Surrogate-model predictions

Compound, Theory, Ideal work of separation (W_sep) [J m-2]
trigonal Ti₃O(10-10)/cubic ScPt(110) stack, ML-r2SCAN+rVV10, 2.89